Estimated by a model fitted to DFT

compound & theory & remark & result \\
\hline
interface between Ni(001) and δ-MoN-structured MoN(101̄1) & ML-estimated r²SCAN+rVV10 & this method has passed no lab check, and failed one on pairs that react & ideal work of separation (W_sep) 3.77 J/m² \\
trigonal Ta₂C(0001) on cubic TaIr₃(111) & ML-estimated r²SCAN+rVV10 & - & separation work 6.09 J/m² \\
face-centered cubic Ag(111) on hexagonal Na₃P(101̄0) & ML-estimated r²SCAN+rVV10 & this method failed a lab check: work of separation & separation work 0.64 J/m² \\
hexagonal HfB₂(0001) on bcc Nb(110) & ML-estimated r²SCAN+rVV10 & - & separation work 6.73 J/m² \\